Within ML-r²SCAN, the Nb₃VO₁₀ (101) surface (space group P4̄) is found to have an ionization potential (IP) of 7.83 eV. 1L SnO supported on Pt(100) was studied in ML-r2SCAN+rVV10, where its unrelaxed work of separation W_sep equals 2.82 J/m^2. Within ML-HSE, BaMnTe₃ (space group P6₃/mmc) is found to have a predicted band gap of 0.00 eV. Pb₂InNpBr₈ (space group P3̄m1) was studied in ML-HSE, where its high-frequency dielectric constant ε∞ equals 3.88. Within ML-r2SCAN+rVV10, C₇H₆N₄S (space group P1̄) is found to have an elastic shear modulus of 5.6 GPa. Within an ML model of a dielectric-dependent hybrid + spin-orbit coupling, the CaSnO₃/KNb₀.₂₅Sb₀.₇₅O₃ heterojunction on a (001) SrTiO₃ substrate (remark: this method failed a lab check) is found to have a VBM of CaSnO₃ relative to KNb₀.₂₅Sb₀.₇₅O₃ of -0.15 eV. Ba₄SbS₂ (space group Cmcm) was studied in ML-r2SCAN+rVV10, where its formation enthalpy equals -1.83 eV atom⁻¹. Within ML-r2SCAN+rVV10, AgMg(110) on top of Ti-terminated Ti₅Si₃(101̄1) (Mn5Si3 structure) (remark: this method failed a lab check) is found to have a work of separation of 2.32 J/m^2. Within ML-r2SCAN+rVV10, aluminum zirconium silicon oxynitride glass (Al₀.₆Zr₀.₂₄Si₀.₁₆O₀.₆₈N₀.₆₈) (remark: a learned potential made the glass) is found to have an E_form of -2.28 eV atom⁻¹. Al₂SbAs (space group P4̄m2) was studied in ML-HSE, where its high-frequency dielectric constant ε∞ equals 9.1. tetragonal Ba₂ZrO₄(001) with a hexagonal VB₂(101̄2) overlayer was studied in ML-r2SCAN+rVV10 (remark: this method failed a lab check), where its work of separation equals 1.58 J/m^2. Within ML-r2SCAN with HSE06 band edges, a calcium-site vacancy in CaBeTe₂ (space group I4̄2d) (remark: further charges may be stable) is found to have a (0/−1) defect level above the top of the valence band of 0.62 eV. cubic Ir(100) deposited on rhombohedral NaYS₂(101̄4) was studied in ML-r2SCAN+rVV10 with HSE06 band edges (remark: this method failed a lab check), where its n-type SBH equals 0.87 eV. Within ML-r2SCAN+rVV10, Sb₀.₅₆Te₀.₁₉Se₀.₁₆Ge₀.₀₉ glass (remark: a learned potential made the glass) is found to have an E_form of 0.02 eV atom⁻¹. NaSc₃O₅ (space group R3m) was studied in ML-r²SCAN, where its effective mass of holes equals 2.93 mₑ. Within ML-r2SCAN with hybrid band edges, Al₀.₉Er₀.₁O₁.₅ on top of 4H-SiC (remark: a learned potential made the glass; this method failed a lab check; 4f levels left out) is found to have a CBM of Al₀.₉Er₀.₁O₁.₅ relative to 4H-SiC of 0.94 eV. Zr and Zn on each other's sites in Zr₃TiZn₈ (space group P3m1) (charge: 0) was studied in ML-r²SCAN, where its formation energy of a close antisite pair equals 1.63 eV. Within ML-r2SCAN+rVV10 with HSE06 band edges, Gd on Zr's site in Rb3ZrS3 (space group C2/m) (in the growth that favours it most) (remark: further charges may be stable) is found to have a defect formation enthalpy with the Fermi energy at midgap of 0.42 eV. Within ML-r²SCAN, the Ce₂HfO₆ (011̄1) surface (space group P3̄m1) is found to have a surface energy per unit area of 0.92 J/m^2. Within ML-r2SCAN+rVV10, Al₄In₇BAs₄P₈ (space group P2/c) (absolute temperature 300 K) is found to have an isotopically pure lattice thermal conductivity of 11.5 W/m-K. the K₃As₆Ir₈Pt₆ (101) surface (space group I4/mmm) was studied in ML-r2SCAN+rVV10, where its surface energy per unit area equals 1.34 J/m^2. Within ML-r2SCAN+rVV10, B₀.₄₆Ti₀.₂₂Si₀.₁₇Zr₀.₁₅O₁.₇₇ glass (remark: a learned potential made the glass) is found to have an E_form of -2.94 eV atom⁻¹. Within ML-r2SCAN+rVV10 with HSE06 band edges, Pb(001) on top of AlF₃(101̄0) (rhombohedral trifluoride structure) is found to have an n-type SBH of 1.67 eV. Within ML-r²SCAN, Mg2BeO3 (space group Cmc21) is found to have an ε∞ (r2SCAN) of 2.85.